Q: What does ML-HSE06+D3 give for BiInTe (Pnma, #62) (remark: without LO-TO splitting)?
A: The highest Γ-point phonon frequency is 185 1/cm.

Q: What does ML-r2SCAN give for Nb3Ir on AlN(0001)?
A: The specific interfacial energy is 2.5 J/m^2.

Task: estimate the ML-r2SCAN result for the (31-1) surface plane of Tm3Sc2P7 (C2/m, #12).
Answer: vacuum work function 4.2 eV

Task: estimate the ML-HSE06 result for lanarkite-type Pb2O(SeO4).
Answer: estimated E_gap 3.9 eV

Task: estimate the ML-r2SCAN with HSE06's shift result for amorphous Al55Se45 oxide (remark: a learned potential made the glass; this method failed a lab check).
Answer: estimated optical gap E_opt from Tauc extrapolation 4.8 eV

Task: estimate the ML-HSE06 result for selenium-site nitrogen in Cd2ZnSe2S (Cmc21, #36) (remark: further charges may be stable).
Answer: (0/-1) charge transition level above the VBM 0.3 eV

Task: estimate the ML-r2SCAN result for Ge4InAs (C2/m, #12).
Answer: estimated E_gap 0.0 eV

Q: What does ML-r2SCAN+rVV10 with HSE06 band edges give for tetragonal AlInP2(001) [zincblende (100)] with a cubic HfRu(100) overlayer, coincidence cell 2 (remark: this method failed a lab check)?
A: The n-SBH is 1.0 eV.

Q: What does ML-r2SCAN give for Si9Ge2PdC12 (P2/c, #13)?
A: The mean linear CTE at 300 K is 3 ppm/K.

Q: What does ML-HSE06 give for Ba4As2Te (Pnma)?
A: The estimated E_gap is 1.5 eV.

Q: What does ML-r2SCAN give for the (010) surface plane of ThTaN4 (Cmc21, #36)?
A: The ionization energy is 5.0 eV.

Task: estimate the ML-r2SCAN+rVV10 with HSE06 band edges result for cubic xenon(100) grown on orthorhombic SrSi6N8(100).
Answer: valence-band offset (Xe minus SrSi6N8) -1.1 eV